Machine-learning estimates, not calculations

surrogate HSE06 run on ZrSiO4 [I41/amd], Li on Si's site next to interstitial H finished: Eb (positive if bound) for neutral pair from neutral constituents = 5.95 eV
ML-HSE06 run on MgO, Zn_Mg-Cl_i complex finished: Eb (positive if bound) for Zn_Mg^• + Cl_i^• ⇌ (Zn_Mg-Cl_i)^•• = 0 eV
surrogate HSE06 run on diamond cubic Si [Fd-3m], interstitial K next to interstitial vanadium (V, which isn't a vacancy) finished: Eb (positive if bound) for K_i^• + vanadium_i^× + e⁻ ⇌ (K_i-vanadium_i)^× = 0.5 eV
ML-HSE06 run on α-Al2O3 [R-3c], Be on Al's site next to Mg on Al's site finished: Eb (positive if bound) for EF at midgap = -0.45 eV
estimated HSE06 run on alpha-SnO, C_Sn-F_i complex finished: Eb (positive if bound) for C_Sn^•• + F_i′ ⇌ (C_Sn-F_i)^• = 1.24 eV
ML-HSE06 run on argutite (GeO2), S_O-H_i complex finished: Eb (positive if bound) for EF at midgap = 0.15 eV
ML-estimated HSE06 run on bixbyite In2O3 [Ia-3], interstitial Ni next to interstitial O finished: Eb (positive if bound) for Ni_i^•• + O_i^× ⇌ (Ni_i-O_i)^•• = 0.33 eV
ML-estimated HSE06 run on 4H-SiC [P63mc], Bi on Si's site next to interstitial H finished: Eb (positive if bound) for Bi_Si^• + H_i′ ⇌ (Bi_Si-H_i)^× = 1.01 eV
ML-estimated HSE06 run on tetragonal SrTiO3 [I4/mcm, no. 140], In_Sr-Y_Sr complex finished: Eb (positive if bound) for In_Sr^× + Y_Sr^• ⇌ (In_Sr-Y_Sr)^• = -0.15 eV
ML-predicted HSE06 run on wurtzite ZnO [P63mc], C on O's site next to Re on Zn's site finished: Eb (positive if bound) for EF at midgap = 1.89 eV
surrogate HSE06 run on AlN, Ga_Al-Sr_Al complex finished: Eb (positive if bound) for Ga_Al^× + Sr_Al^•• ⇌ (Ga_Al-Sr_Al)^•• = 0.05 eV
ML-predicted HSE06 run on orthorhombic HfO2 [Pca2_1, no. 29], K_Hf-P_O complex finished: Eb (positive if bound) for K_Hf′′′ + P_O^• ⇌ (K_Hf-P_O)′′ = 1.48 eV
ML-HSE06 run on GaN, F_N-Ta_Ga complex finished: Eb (positive if bound) for EF at midgap = -1.46 eV
ML-estimated HSE06 run on zinc-blende SiGe [F-43m, no. 216], Sb_Si-K_i complex, alloy in an ordered configuration finished: Eb (positive if bound) for neutral pair from neutral constituents = 0.03 eV
ML-HSE06 run on GaAs, Al_Ga-H_i complex finished: Eb (positive if bound) for neutral pair from neutral constituents = 0.08 eV
ML-predicted HSE06 run on zinc-blende InP [F-43m], Se on P's site next to Ta on In's site finished: Eb (positive if bound) for neutral pair from neutral constituents = 0.3 eV